Surrogate-model predictions

ML-r²SCAN+rVV10 run on NbRu (110) on top of YGe (111) finished: work of separation W_sep = 3.07 J/m^2
ML-r²SCAN+rVV10 run on BeSe (110) on top of CaWO4 (001) finished: work of separation W_sep = 0.6 J/m^2
ML-r²SCAN+rVV10 run on YZn (100) on top of LaTe (100) finished: work of separation W_sep = 1.29 J/m^2
ML-r²SCAN+rVV10 run on Tl (0001) on top of As2Te3 (001) (remark: this method failed a lab check: work of separation) finished: work of separation W_sep = 0.54 J/m^2